These calculated values have been blurred a little, so none is exact.

System: C_N at the AlN/GaN(0001) interface (2D concentration of 2.85×10¹⁴ atoms per cm²); functional: approximate DFT-HSE06; ΔE_seg (AlN bulk → interface): about -0.9 eV.
Approximate DFT-HSE06 puts the ΔE_seg (InP bulk → interface) for Te in place of As or P at the interface of In0.5Al0.5As on InP(001) (1.43×10¹⁴ per cm²) at about -0.06 eV.
Using approximate DFT-HSE06, we find that the ΔE_seg (GaAs bulk → interface) for Fe_Al or Fe_Ga at the Al0.25Ga0.75As/GaAs(001) interface (2D concentration of 1.56×10¹⁴ atoms per cm²) is about 0.0 eV.
The predicted ΔE_seg (In0.5Ga0.5P bulk → interface) for Mg_Ga or Mg_In at the In0.5Ga0.5P/GaAs(001) interface (2D concentration of 1.56×10¹⁴ atoms per cm²), using approximate DFT-r2SCAN, is -0.13 eV.
The approximate DFT-r2SCAN ΔE_seg (GaN bulk → interface) for S_N at the AlN/GaN(0001) interface (2D concentration of 2.85×10¹⁴ atoms per cm²) is 0.1 eV.
The approximate DFT-r2SCAN ΔE_seg (GaAs bulk → interface) for Sn_Ga or Sn_In at the In0.5Ga0.5P/GaAs(001) interface (2D concentration of 1.56×10¹⁴ atoms per cm²) is about -0.04 eV.
We consider the GaAs/Ge(001) heterojunction with F incorporated interstitially at the interface (2D concentration of 1.55×10¹⁴ atoms per cm²), for which the approximate DFT-HSE06 ΔE_seg (GaAs bulk → interface) is -0.31 eV.
Entry for N in place of P at the interface of In0.5Al0.5P on In0.5Ga0.5P(001) (0.78×10¹⁴ per cm²): approximate DFT-r2SCAN ΔE_seg (In0.5Al0.5P bulk → interface) = 0.0 eV.
If approximate DFT-r2SCAN is used for C in place of Ge or Si at the interface of Si0.5Ge0.5 on Si(111) (1.95×10¹⁴ per cm²) (remark: the alloy is an ordered stand-in), the resulting ΔE_seg (Si0.5Ge0.5 bulk → interface) is about -0.09 eV.
